Estimates, from a fitted model

Columns: ML-estimated band gap energy [eV]; ML-estimated Vickers hardness [GPa]
Nb2AsO6 = 2.54 6.9
SnZr0.1Ti0.9Se3 = 0.66 1.32
Tl2In3CuSe6 = 1.34 1.26
K3CeV2O8 = 2.31 3.56
Ge0.14TePb0.86 = 0.30 0.453
NaAlSn2Se6 = 2.11 2.05
Sr2FeW0.95Mo0.05O6 = 1.22 7.5
RbLa0.1Tb0.9Se2 = 2.93 1.63
Mn0.06TePb0.94 = 0.37 0.414
C16H8I2S2O2 = 2.13 2.08
Al0.74In0.26P = 2.40 6.7
SeF2 = 3.63 1.47
Ta2Mn4ZnO10 = 3.19 7.4
Zr1.86Cu0.5Ag0.5S4 = 1.24 3.78
Lu1.73In0.27O3 = 4.96 11.1
Gd2CrAsO7 = 3.36 9.0
CoTaS3 = 0.37 4.08
BAs0.4N0.6 = 2.06 31.5
P0.82As0.18 = 0.17 4.29
BaAg2Ge0.32Sn0.68Se4 = 1.44 1.48
MgFeBTe4 = 0.93 2.29
Zr3RuC3O11 = 2.83 7.9
K2PdBr2Cl2O4 = 2.40 0.89
NaTlCl4 = 3.52 0.402
Ca2Fe2Sb2O = 0.35 3.94
K4ScSbSe2O9 = 4.18 2.54
LiEuP0.75Sb0.25S4 = 2.04 1.86
Ga4SnSe6.2S0.8 = 2.47 2.72
ScEu4AgAs3O15 = 2.73 7.0
LiCaP = 2.27 4.47
SnP2 (Pbam) = 0.98 2.63
Na3GaN2 = 1.73 4.22